A fitted model's guesses (not calculations).

We ran ML-r²SCAN with HSE06 band edges on a Mg self-interstitial (Mgᵢ) in magnesium metagermanate (MgGeO₃) (R3c, rhombohedral) (remark: further charges may be stable) and found that its (1+/0) thermodynamic transition level above the valence band edge is 4.55 eV.
We ran ML-r²SCAN on the Zr₃Pd₃Au₂ (111) surface (Pmmm, orthorhombic) and found that its E_vac − EF is 3.93 eV.
When amorphous silicon magnesium tantalum oxynitride (Mg/(Si+Mg+Ta) = 0.32, Ta/(Si+Mg+Ta) = 0.25, N/(N+O) = 0.07) is calculated with ML-r²SCAN (remark: a learned potential made the glass), the formation energy E_f is -2.79 eV per atom.
When LaRuZn₂ (C2/c, monoclinic) is calculated with ML-r²SCAN, quasi-harmonic to first order, the r2SCAN-calculated average linear thermal expansivity at T = 300 K is 12.5 ppm/°C.
We ran ML-r²SCAN on the CuGa₂–F-terminated diamond(111) interface and found that its interfacial energy σ is -4.84 J/m^2.
We ran ML-r²SCAN+rVV10 on the BeMo₃Se₆ (0001) surface (P6̄m2, hexagonal) and found that its surface energy per unit area is 0.29 J/m^2.
We ran ML-r²SCAN+rVV10 with HSE06 band edges on antisite Cd on the Ag sublattice (CdAg) in AgCd₂InS₄ (I4̄2m, tetragonal) (at the defect's most favorable μ limit) (remark: further charges may be stable) and found that its formation energy (EF = Eg/2) is -0.15 eV.
We ran ML-r²SCAN with HSE06's shift on amorphous Zr₀.₅₄Mg₀.₄₆O₁.₅₄ (remark: a learned potential made the glass; this method failed a lab check) and found that its predicted Tauc optical gap is 5.30 eV.
When bixbyite-type Pr₂O₃(110) grown on InNbO₄(111̄), coincidence cell 2 is calculated with ML-r²SCAN+rVV10 with HSE06 band edges (remark: 4f levels left out), the valence band lineup (Pr₂O₃ measured from InNbO₄) is 0.64 eV.
When amorphous hafnium zirconium oxynitride (Zr/(Hf+Zr) = 0.37, N/(N+O) = 0.33) is calculated with ML-r²SCAN+rVV10 (remark: a learned potential made the glass), the ρ is 8.32 g/cm³.
When BeAg2Ge4Bi6Te13Se3 (P-1) is calculated with ML-r²SCAN+rVV10 (remark: without LO-TO splitting), the highest optical phonon frequency at Γ is 469 cm-1.
When the crystalline Ru₃Rh/HfO₂ interface is calculated with ML-r²SCAN (remark: a learned potential made the glass), the rigid work of separation is 1.47 J/m^2.
We ran ML-r²SCAN on Ba₈YAl₂ (Immm, orthorhombic) and found that its ΔHf is -0.02 eV per atom.
When NaCaO(OH) (P1̄, triclinic) is calculated with ML-r²SCAN+rVV10 and HSE06, the static εr is 9.0.
We ran ML-HSE06 on C at the N position (CN) in Ca₆FeCrN₆ (P6̄, hexagonal) (remark: further charges may be stable) and found that its (0/1−) thermodynamic transition level above the valence band edge is 1.01 eV.
We ran ML-r²SCAN+rVV10 on monolayer SnS on Ru(0001) and found that its unrelaxed W_sep is 2.34 J/m^2.
When Hg on Cu's site in Ti2CdCu4HgTe8 (P21) is calculated with ML-HSE06 (remark: further charges may be stable), the (1+/0) thermodynamic transition level above the valence band edge is 0.87 eV.
We ran ML-r²SCAN+U on MgRhGe(PO₄)₂(OH)₂ (P1̄, triclinic) and found that its conduction-band effective mass is 5.0 m_e.
When the Sn(100)/monolayer h-BN contact is calculated with ML-r²SCAN+rVV10, the unrelaxed W_sep is 0.30 J/m^2.
We ran ML-r²SCAN+rVV10 with HSE06 band edges on interstitial H in Na2Se (Fm-3m) (in the growth that favours it most) (remark: further charges may be stable) and found that its formation energy (EF = Eg/2) is 1.82 eV.
We ran ML-r²SCAN on BaRuSbO6 (P312) and found that its effective mass (holes) is 6.5 m_e.
When a Ra vacancy defect (VRa) in RaGe₂O₅ (Pnma, orthorhombic) (at the defect's most favorable μ limit) is calculated with ML-r²SCAN with HSE06 band edges (remark: further charges may be stable), the formation energy (EF = Eg/2) is 3.16 eV.
We ran ML-r²SCAN+rVV10 on Cu₃TaSe₄(100) with an AuSn(0001) overlayer (remark: this method failed a lab check) and found that its work of separation is 0.86 J/m^2.
We ran ML-r²SCAN+rVV10 on the CdZnSSe (112̄0) surface (R3m, rhombohedral) (from the bulk band edges) and found that its IP is 5.96 eV.